Crystal & Symmetry & System & Functional & Defect formation energy E$_{form}$ of a closely spaced antisite pair [eV] \\
\hline
SiAg2 & I4/mmm & Ag and Si on each other's sites, charge: 0 & ML-DFT (r2SCAN) & 0.66 \\
HfLa$_3$Sb$_2$ & Ibam & pair of Hf_La and La_Hf antisite defects, charge: 0 & ML-r2SCAN+rVV10 & 1.50 \\